Formula & Symmetry & Case & Functional & Remark & Result \\
\hline
AuTaTe$_5$(130) & Cmcm & - & ML-r2SCAN+rVV10 & - & surface energy 0.27 J/m2 \\
Lu2BiO2 & I4/mmm & - & ML-DFT-r2SCAN & - & plasma energy in r2SCAN 5.11 eV \\
K$_2$BaO$_2$(10-13) & P-3m1 & from the bulk band edges & ML-DFT-HSE06 & - & ionization energy 2.86 eV \\
Ni3Au4 & I4/mmm & - & ML-DFT-r2SCAN & - & plasma frequency 5.33 eV \\
silver lead diphosphate & P-1 & - & ML-DD-r2SCANH with spin-orbit coupling & - & predicted band gap 5.16 eV \\
P2$_1$3 RhSi(100) on Imm2 SrSi$_6$N$_8$(010) & - & - & ML-r2SCAN+rVV10 & this method failed a lab check & work of separation 1.92 J/m² \\
amorphous In70Y16Sn14 oxide & - & - & ML-r2SCAN+rVV10 & a learned potential made the glass & density 6.57 g/cm³ \\
amorphous Si0.9Ga0.1O1.42N0.35 on In2AsP & - & - & ML-r2SCAN with hybrid band edges & a learned potential made the glass; this method failed a lab check & electron barrier 4.08 eV \\
CdGaON & Pca2$_1$ & H at an interstitial site & ML-DFT-HSE06 & further charges may be stable & transition level above valence band (+1/0) 1.65 eV \\
MgZrSb$_2$F$_{12}$ & P3 & - & ML-rev-vdW-DF2 & - & predicted band gap 4.70 eV \\
Ge3Zn3WO6(SbO4)2 & P321 & - & ML-DFT-r2SCAN & - & shear modulus 28.2 GPa \\
Li2O & Pnma & N on O's site & ML-DFT-HSE06 & further charges may be stable & transition level above valence band (0/-1) 2.46 eV \\
Sc$_2$NiPdBi$_2$(10-1) & Pm & from the bulk band edges & ML-DFT-r2SCAN & - & ionization energy 3.66 eV \\
In$_4$SnTe$_4$ & Pa-3 & neutral vacant Sn site, Sn-rich & ML-r2SCAN+rVV10 & - & formation energy 2.47 eV \\
melt-quenched amorphous Sr$_{13.1}$Hf$_{12.7}$Zr$_{7.3}$Al$_{5.4}$O$_{61.4}$ & - & - & ML-DFT-r2SCAN & a learned potential made the glass & static dielectric constant 15.4 \\
a-Sc$_{0.9}$Nd$_{0.1}$O$_{1.5}$–GaN interface & - & - & ML-r2SCAN with hybrid band edges & a learned potential made the glass; this method failed a lab check; 4f levels left out & electron barrier 1.68 eV \\
Al$_x$Ga$_{1-x}$As (x = 0.5)/AlAs$_{1-x}$P$_x$ (x = 0.1875) (substrate: AlP(001)) & - & - & ML-HSE06 + SOC & this method failed a lab check & electron barrier from the first layer into the second -0.33 eV \\
GdFe3O6 & P21/c & - & ML-DFT-r2SCAN & - & electronic permittivity by r2SCAN 6.28 \\
Nb$_{16}$Al$_3$Sb$_3$C$_8$ & Pm & - & ML-DFT-r2SCAN & - & plasma frequency 2.62 eV \\
Sr7Au5Be10 & R-3m & - & ML-DFT-r2SCAN & - & predicted band gap 0.00 eV \\
Li$_2$GeMo$_2$O$_{10}$ & P-1 & - & ML-DFT-r2SCAN & - & predicted band gap 2.84 eV \\
C2/c Bi2Se3O10(110) on P42/mnm SnO2(100) & - & - & ML-r2SCAN+rVV10 with HSE06 band edges & - & valence offset (film less substrate) 0.50 eV \\
In$_{0.75}$Ga$_{0.25}$As$_{0.75}$Sb$_{0.25}$/In$_x$Al$_{1-x}$As (x = 0.4375) (substrate: InAs(001)) & - & - & ML-HSE06 + SOC & this method failed a lab check & electron barrier from the first layer into the second 0.60 eV \\
Cmcm InBr(010) on P63/mmc Ti(10-10) & - & - & ML-r2SCAN+rVV10 & this method failed a lab check & work of separation 2.03 J/m² \\
elemental bismuth & R-3m & isolated Zr solute atom & ML-r2SCAN+rVV10 & - & heat of solution from its element 0.82 eV \\
IrSb on an a-SiO$_2$ substrate & - & - & ML-DFT-r2SCAN & a learned potential made the glass & unrelaxed work of separation 0.04 J/m² \\
NbZn3 on SiGe(001) & - & - & ML-r2SCAN with HSE06 band edges & this method failed a lab check & electron barrier 0.59 eV \\
C2/c Pd$_5$B$_2$(201) on top of Pmn2$_1$ Ag$_3$PS$_4$(010), coincidence cell 2 & - & - & ML-r2SCAN+rVV10 with HSE06 band edges & this method failed a lab check & electron barrier 1.31 eV \\
amorphous In14Te44Ge42 & - & - & ML-r2SCAN+rVV10 & a learned potential made the glass & formation energy -0.03 eV/atom \\
Ag$_2$TaSbO$_6$ & P23 & - & ML-r2SCAN+rVV10 & - & shear modulus 43.9 GPa \\
EuCo$_2$As$_2$(001) & I4/mmm & - & ML-DFT-r2SCAN & - & work function 2.14 eV \\
Cs3Co(CN)6 & P21/c & - & ML-DFT-r2SCAN & without LO-TO splitting & highest zone-center phonon frequency 2281 cm-1 \\